Machine-learning estimates, not calculations

compound, theory, remark, work of separation [J/m²]
Fd-3m ZnGa2O4(100) on I-4 ZnAl2Te4(100), ML-r²SCAN+rVV10, -, 1.29
P213 CoSi(111) grown on Fm-3m Au(111), ML-r²SCAN+rVV10, -, 2.56
Pm-3n V3Si(110) grown on Fm-3m Rh(110), ML-r²SCAN+rVV10, -, 6.77
P63/m Nb3S4(10-10) grown on Fm-3m SnTe(100), ML-r²SCAN+rVV10, this method failed a lab check: work of separation, 1.12
Fd-3m TiW(110) [bcc (110)] on Pa-3 SrN2O6(110), ML-r²SCAN+rVV10, this method failed a lab check: work of separation, 3.16
Pna21 BiInO3(110) grown on I4/mmm Ba2SnO4(001), ML-r²SCAN+rVV10, -, 0.83
Imm2 Cu2SnTe3(010) on Fm-3m Cu(111), ML-r²SCAN+rVV10, -, 1.35
Im-3m Fe(111) grown on R-3 MgPSe3(0001), ML-r²SCAN+rVV10, this method failed a lab check: work of separation, 2.05